Surrogate-model predictions

surrogate HSE06 predicts that a vacancy of Hf next to interstitial Mn in monoclinic HfO2 [P21/c] has a complex binding energy, v_Hf(0) + Mn_i(+3) → v_Hf–Mn_i(+3) of 4.37 eV.
estimated HSE06 gives the nearest-neighbour configuration of Ge on the Si sublattice and the Sc-on-C substitution in β-SiC (remark: shallow levels aren't counted) a CBM-referenced depth of ε(+2/+1) of 1.67 eV.